Estimates for ideal, clean interfaces

MgAl₂O₄(001)/Ca(001) interface by ML-r2SCAN+rVV10 (remark: this method failed a lab check: a work of adhesion's change between two substrates) => W_sep 0.6 J m⁻²
face-centered cubic Au(110) grown on tetragonal Nb₅Te₄(100) by ML-r2SCAN+rVV10 => W_sep 1.1 J m⁻²
Aem2 Ta3S2(010) on Fm-3m Al(111) by ML-r2SCAN+rVV10 => W_sep 0.5 J m⁻²
Rh(001) on NiSi(011) (MnP structure) by ML-r2SCAN+rVV10 (remark: this method has passed no lab check, and failed one on pairs that react) => W_sep 4.7 J m⁻²
Pm-3m YB6(111) on P21/c MoO2(10-1) by ML-r2SCAN+rVV10 => W_sep 2.2 J m⁻²
rhombohedral InSe(0001) grown on zircon-type CaCrO₄(101) by ML-r2SCAN+rVV10 => W_sep 0.3 J m⁻²
P21/c Pd7Se2(001) on P63/mmc CuScO2(11-20) by ML-r2SCAN+rVV10 (remark: this method failed a lab check: work of separation) => W_sep 1.3 J m⁻²
I4/mcm Ir3Si(101) on Pnma BaCO3(100) by ML-r2SCAN+rVV10 (remark: this method failed a lab check: work of separation) => W_sep 0.9 J m⁻²
Mo₂B(101)/Cu(111) interface by ML-r2SCAN+rVV10 (remark: this method has passed no lab check, and failed one on pairs that react) => W_sep 3.6 J m⁻²
bcc Cr(110) grown on chalcopyrite CuAlTe₂(110) by ML-r2SCAN+rVV10 (remark: this method failed a lab check: work of separation) => W_sep 2 J m⁻²
orthorhombic Ru₂Si(010) grown on cubic LaZn(110) by ML-r2SCAN+rVV10 => W_sep 3.3 J m⁻²
cubic V₃Sb(111) grown on MAX-phase Ti₂GaN(0001) by ML-r2SCAN+rVV10 => W_sep 4.1 J m⁻²
NaTaO₃(001)/Pt(001) interface by ML-r2SCAN+rVV10 (remark: this method failed a lab check: a work of adhesion's change between two substrates) => W_sep 1.1 J m⁻²
rhombohedral Pt₂Te₃(0001) grown on hexagonal Nb₅N₆(0001) by ML-r2SCAN+rVV10 => W_sep 1.5 J m⁻²
Ta₂C(01−12)/Fe(110) interface by ML-r2SCAN+rVV10 (remark: this method has passed no lab check, and failed one on pairs that react) => W_sep 4.2 J m⁻²
Pnma Co2Si(101) on Pnma PtGe(101) by ML-r2SCAN+rVV10 => W_sep 4.1 J m⁻²